{"compound": "WN(10-10) [P-6m2] on a BeSiN2(100) [Pna2_1] substrate, coincidence cell 3", "method": "ML-r2SCAN+rVV10", "remark": "this method failed a lab check", "work per unit area to separate the interface into two free surfaces [J m⁻²]": 1.79}
{"compound": "AgI(110) [F-43m] on a NdCd(110) [Pm-3m] substrate", "method": "ML-r2SCAN+rVV10", "remark": "this method failed a lab check", "work per unit area to separate the interface into two free surfaces [J m⁻²]": 1.43}
{"compound": "P-3m1 La2O2Se(01-11) on R-3m CuRhO2(01-12)", "method": "ML-r2SCAN+rVV10", "remark": "this method failed a lab check", "work per unit area to separate the interface into two free surfaces [J m⁻²]": 1.20}
{"compound": "GeSe(100) [Pnma] on a Cu2ZnGeSe4(001) [I-42m] substrate", "method": "ML-r2SCAN+rVV10", "remark": "this method failed a lab check", "work per unit area to separate the interface into two free surfaces [J m⁻²]": 0.48}
{"compound": "Cu2CdSnTe4(001) [I-42m] on a La2O2S(0001) [P-3m1] substrate", "method": "ML-r2SCAN+rVV10", "remark": "this method failed a lab check", "work per unit area to separate the interface into two free surfaces [J m⁻²]": 0.56}
{"compound": "NbO(100) [Pm-3m] on a Lu2O3(100) [Ia-3] substrate", "method": "ML-r2SCAN+rVV10", "remark": "this method failed a lab check", "work per unit area to separate the interface into two free surfaces [J m⁻²]": 1.96}
{"compound": "Pnma Co2Si(100) on Fm-3m CaTe(100)", "method": "ML-r2SCAN+rVV10", "remark": "this method failed a lab check", "work per unit area to separate the interface into two free surfaces [J m⁻²]": 1.79}
{"compound": "I4/mmm Pa(110) on I4/mmm Bi2O2Se(101)", "method": "ML-r2SCAN+rVV10", "remark": "this method failed a lab check", "work per unit area to separate the interface into two free surfaces [J m⁻²]": 2.24}
{"compound": "Ta2B(101) [I4/mcm] on a VTc(110) [Pm-3m] substrate", "method": "ML-r2SCAN+rVV10", "remark": "this method failed a lab check", "work per unit area to separate the interface into two free surfaces [J m⁻²]": 4.99}
{"compound": "TaN(100) [Fm-3m] on a TiPtGe(110) [F-43m] substrate", "method": "ML-r2SCAN+rVV10", "remark": "this method failed a lab check", "work per unit area to separate the interface into two free surfaces [J m⁻²]": 2.60}
{"compound": "YPt2(110) [Fd-3m] on a Nd2S3(101) [Pnma] substrate", "method": "ML-r2SCAN+rVV10", "remark": "this method failed a lab check", "work per unit area to separate the interface into two free surfaces [J m⁻²]": 1.80}
{"compound": "P63/mmc BN(0001) on I4mm BaSrTi2O6(110) [perovskite (100)]", "method": "ML-r2SCAN+rVV10", "remark": "this method failed a lab check", "work per unit area to separate the interface into two free surfaces [J m⁻²]": 0.47}